Crystal & Method & Remark & n-type SBH [eV] \\
\hline
TiSe$_{2}$ (0001)/LaCuO$_{2}$ (01-12) interface & ML-r²SCAN+rVV10 with HSE06 band edges & this method failed a lab check & 2.88 \\